Neural-network predictions for known or invented materials (not simulated directly):

We ran ML-r²SCAN+U on NiRhAsO6 (P-31c, no. 163) and found that its plasma energy is 0.99 eV.

When Ta3Ru4Ga (P4/mmm) is calculated with ML-r2SCAN, the plasma energy is 3.86 eV.

We ran ML-r2SCAN on La3Au2Ti9 (Immm, no. 71) and found that its plasma energy is 1.80 eV.

We ran ML-r2SCAN on La2Ga3 (Cmce) and found that its plasma energy is 2.54 eV.

When ZnCuP6Pd7Pt16 (P4_2/mmc, no. 131) is calculated with ML-r2SCAN, the plasma energy is 3.24 eV.

When CuAuSi2 (P2/m, no. 10) is calculated with ML-r2SCAN, the plasma energy is 4.45 eV.

When Ca6Nb2Cd9Sn18 (R-3m) is calculated with ML-r2SCAN, the plasma energy is 2.63 eV.

We ran ML-r2SCAN on La8YSnIr3 (I4mm) and found that its plasma energy is 1.93 eV.

We ran ML-r2SCAN on NbVFe4 (F-43m, no. 216) and found that its plasma energy is 3.41 eV.

We ran ML-r2SCAN on Ta4ReN3 (P-6m2, no. 187) and found that its plasma energy is 4.39 eV.

When La6YGa9Pt5 (I4/mmm, no. 139) is calculated with ML-r2SCAN, the plasma energy is 2.73 eV.

We ran ML-r2SCAN on Ca3NbB7Mo5N5 (C2/m, no. 12) and found that its plasma energy is 2.76 eV.

We ran ML-r2SCAN on Ca28Ga11 (Imm2, no. 44) and found that its plasma energy is 1.19 eV.

When Dy6Mg35NiBi2P (P-62m, no. 189) is calculated with ML-r2SCAN, the plasma energy is 2.67 eV.

We ran ML-r2SCAN on HfCoZnAl (F-43m, no. 216) and found that its plasma energy is 1.56 eV.

When Cu3GaS4 (I-42m, no. 121) is calculated with ML-r2SCAN, the ħω_p (r²SCAN) is 3.58 eV.

When Sc2Mg3Co3 (R3m) is calculated with ML-r2SCAN, the plasma energy is 2.47 eV.

When WCo5Ca4 (R32, no. 155) is calculated with ML-r2SCAN, the plasma energy is 1.84 eV.

We ran ML-r2SCAN on BaAgZn2Ge (Imm2, no. 44) and found that its plasma energy is 4.25 eV.

When SrInSn4 (Immm, no. 71) is calculated with ML-r²SCAN, from the Fermi surface, the average Drude plasma frequency is 5.19 eV.

We ran ML-r2SCAN on Ca2Zn3CuAs4 (P-4m2, no. 115) and found that its plasma energy is 4.32 eV.

When Np2YS6 (P-1, no. 2) is calculated with ML-r2SCAN, the plasma energy is 0.77 eV.

When Sr2Al4ZnIn6Pd6 (P-62m, no. 189) is calculated with ML-r2SCAN, the plasma energy is 4.62 eV.

When V5W3 (Cmmm, no. 65) is calculated with ML-r2SCAN, the plasma energy is 6.48 eV.

We ran ML-r2SCAN on HfZrSc25Al4 (I-4, no. 82) and found that its plasma energy is 1.13 eV.

We ran ML-r2SCAN on Sr2Pd2Pt (Immm, no. 71) and found that its plasma energy is 2.81 eV.

When Sr2RuRh3Ge4 (P-4m2, no. 115) is calculated with ML-r2SCAN, the plasma energy is 3.74 eV.

We ran ML-r2SCAN on SmOsC4 (Pbam, no. 55) and found that its plasma energy is 3.15 eV.

We ran ML-r2SCAN on Ti4ZnGaC2 (P-6m2, no. 187) and found that its plasma energy is 3.62 eV.

We ran ML-r2SCAN on Ca2Er2Cd2Ni10Ir (F-43m, no. 216) and found that its plasma energy is 2.62 eV.

When Zr4Al4Co3Br (P2_1, no. 4) is calculated with ML-r2SCAN, the plasma energy is 1.43 eV.

We ran ML-r2SCAN on lanthanum monosilicide (LaSi) (Pbcm, no. 57) and found that its plasma energy is 2.19 eV.